Estimated by a model fitted to DFT

Ti on Ga's site next to interstitial Li in β-Ga2O3 was studied in ML-predicted HSE06 (remark: shallow levels aren't counted), where its transition level above valence band (+2/+1) equals 3.11 eV.
An extra, interstitial manganese atom beside a Cu_i interstitial in hafnon (HfSiO4) was studied in surrogate HSE06 (remark: shallow levels aren't counted), where its transition level above valence band (+2/+1) equals 3.89 eV.